# ML estimates for real and hypothetical materials (not simulated directly)

[ML-HSE06 on a learned potential's paths] Sr3B2As4 [C2/c, monoclinic], V_{Sr} migration, ion charge: 2, path: the easiest: migration barrier = 0.90 eV
[ML-r2SCAN+U] Li5CrBr4F4 [Cmmm, orthorhombic]: hole mass = 2.56 m_e
[ML-r2SCAN+rVV10] rutile RuO2(100)/monoclinic V2O5(001) junction (remark: this method failed a lab check): work of separation = 0.38 J/m²
[ML-r2SCAN+rVV10 with HSE06 band edges] orthorhombic PtO2(100) on tetragonal BaO2(001): valence offset (film less substrate) = -0.13 eV
[ML-r²SCAN] thorium manganese hydride Th4Mn3H22 [P-43m, cubic]: shear modulus = 52 GPa
[an ML model of a dielectric-dependent hybrid + spin-orbit coupling] LaInO3/SrHf0.5Ti0.5O3 heterojunction, pseudomorphic on PrScO3(001) (remark: this method failed a lab check): electron barrier from the first layer into the second = -0.64 eV
[ML-HSE06 + spin-orbit coupling] InGaAs (In content 31.25%)/In0.9375Al0.0625As0.5625Sb0.4375 heterojunction, pseudomorphic on GaSb(001) (remark: this method failed a lab check): hole barrier from the first layer into the second = -0.16 eV
[ML-r2SCAN with hybrid band edges] film of a-LaYO3 on GaAs (remark: a learned potential made the glass; this method failed a lab check): electron barrier = 1.86 eV
[ML-r²SCAN] Zr-Mo-Cd compound Zr2MoCd [Fm-3m, cubic]: predicted band gap = 0.00 eV
[ML-RPBE] Ca-Mg-Al compound CaMg3Al2 [C2/m, monoclinic], (31-2) facet: adsorption energy of H by RPBE = -0.34 eV
[ML-r²SCAN] BaZr4Nb3Sb3S24 [P1]: shear modulus = 13.3 GPa
[ML-r²SCAN] neodymium magnesium bismuth sulfide Nd3MgBiS7 [P63, hexagonal], Bi_Mg–Mg_Bi double antisite, charge: 0: energy to exchange two nearby atoms = 0.93 eV
[ML-r²SCAN] crystalline MoNi gate on a-HfO2, with 2 interfacial O atoms per nm² (remark: a learned potential made the glass): unrelaxed work of separation = 2.85 J/m²
[ML-r2SCAN+rVV10] C12H24HgI2O6 [C2/m, monoclinic]: mean electron effective mass = 1.65 electron masses
[ML-r²SCAN] La-Rh-Ga compound LaRh3Ga2 [P4/mmm, tetragonal]: formation energy = -0.82 eV per atom
[ML-HSE] barium strontium sodium phosphide BaSrNa2P2 [P-3m1, trigonal], (01-11) facet, from the bulk band edges: ionization potential = 2.83 eV